fwiw the ML-estimated average atomic volume of RbUAlP2O10 is 15.02 Å³/atom
fwiw the ML-estimated average atomic volume of KUCoO7 is 16.25 Å³/atom
fwiw the ML-estimated average atomic volume of P212121 Rb8AlNp3O4 is 30.4 Å³/atom